Predictions of a model fitted to DFT for materials that may not exist (not simulated directly)

At the ML-r²SCAN+rVV10 level, melt-quenched amorphous In21Ge7Sn6Se66 (remark: a learned potential made the glass) shows a formation energy of -0.38 eV/atom. According to ML-r2SCAN, a-Mo48Si25Y11Zr16 (remark: a learned potential made the glass) has a formation energy of -0.17 eV/atom. At the ML-r²SCAN+rVV10 level, melt-quenched amorphous 45.1Sc2O3-24.8B2O3-23SrO-7.1Al2O3 (mol%) (remark: a learned potential made the glass) shows a formation energy of -3.37 eV/atom. At the ML-r²SCAN+rVV10 level, amorphous Ga62Si23La15 oxide (remark: a learned potential made the glass) shows a formation energy of -2.53 eV/atom. At the ML-r²SCAN+rVV10 level, melt-quenched amorphous Si45C41H14 (ρ = 2.617 g/cm³) (remark: a learned potential made the glass) shows a formation energy of 0.11 eV/atom. According to ML-r²SCAN+rVV10, melt-quenched amorphous 75WO3-18.1P2O5-6.9Al2O3 (mol%) (remark: a learned potential made the glass) has a formation energy of -2.32 eV/atom. According to ML-r²SCAN+rVV10, melt-quenched amorphous 32.7B2O3-30In2O3-19.1Al2O3-18.2SnO2 (mol%) (remark: a learned potential made the glass) has a formation energy of -2.34 eV/atom. At the ML-r²SCAN+rVV10 level, melt-quenched amorphous 67.5TeO2-27.2In2O3-5.3Al2O3 (mol%) (remark: a learned potential made the glass) shows a formation energy of -1.58 eV/atom. At the ML-r²SCAN+rVV10 level, melt-quenched amorphous Si90N10 (ρ = 2.321 g/cm³) (remark: a learned potential made the glass) shows a formation energy of 0.10 eV/atom. According to ML-r²SCAN+rVV10, melt-quenched amorphous 89MgO-11TiO2 (mol%) (remark: a learned potential made the glass) has a formation energy of -2.92 eV/atom. According to ML-r²SCAN+rVV10, melt-quenched amorphous Si67In28Te5 (remark: a learned potential made the glass) has a formation energy of 0.12 eV/atom. At the ML-r2SCAN level, a-Zr78B12Si10 (remark: a learned potential made the glass) shows a formation energy of -0.20 eV/atom. According to ML-r²SCAN+rVV10, melt-quenched amorphous 50.4In2O3-49.6MgO (mol%) (remark: a learned potential made the glass) has a formation energy of -2.07 eV/atom. According to ML-r²SCAN+rVV10, melt-quenched amorphous 50.4Ta2O5-42.1TiO2-7.5ZrO2 (mol%) (remark: a learned potential made the glass) has a formation energy of -3.12 eV/atom. According to ML-r²SCAN+rVV10, melt-quenched amorphous Si34Ta19Te47 (remark: a learned potential made the glass) has a formation energy of -0.10 eV/atom. According to ML-r²SCAN+rVV10, melt-quenched amorphous 58.7B2O3-41.3TeO2 (mol%) (remark: a learned potential made the glass) has a formation energy of -2.07 eV/atom.